At the ML-r²SCAN level, a solid solution of bismuth in platinum at a temperature of 450 K shows a grain boundary segregation free energy of -0.74 eV.